tetragonal GeAs2Te4 (#84) was studied in ML-r2SCAN, where its average linear thermal expansion coefficient at 300 K equals 18 ppm/K.
trigonal FeRuIr (#156) was studied in ML-r2SCAN, quasi-harmonic to first order, where its mean linear thermal expansion coefficient at 300 K from r2SCAN equals 8 ppm/K.
hexagonal AlVCuPd6 (#194) was studied in ML-r2SCAN, where its average linear thermal expansion coefficient at 300 K equals 12 ppm/K.
Within ML-r2SCAN+rVV10, quasi-harmonic to first order, monoclinic LiAgBiSbSe2S2 (#14) is found to have a mean linear thermal expansion coefficient at 300 K from r2SCAN of 18 ppm/K.
monoclinic TlGa3N4 (#8) was studied in ML-r2SCAN, where its average linear thermal expansion coefficient at 300 K equals 5 ppm/K.
Within ML-r2SCAN, cubic TiMn (#227) is found to have an average linear thermal expansion coefficient at 300 K of 11 ppm/K.
orthorhombic MnFe5B3 (#63) was studied in ML-r2SCAN, where its average linear thermal expansion coefficient at 300 K equals 9 ppm/K.
orthorhombic Sc4As2Au3Se3 (#63) was studied in ML-r2SCAN+rVV10, where its average linear thermal expansion coefficient at 300 K equals 14 ppm/K.